# Surrogate-model predictions for real and hypothetical materials

## amorphous Si68B27Ba5 oxynitride with 19% N
ML-r2SCAN results
remark: a learned potential made the glass
static dielectric constant: 4.97

## amorphous Al2O3/La2O3-doped SiO2 (6.6 mol% Al2O3 and 3.3 mol% La2O3)
ML-r2SCAN results
remark: a learned potential made the glass
static dielectric constant: 5.03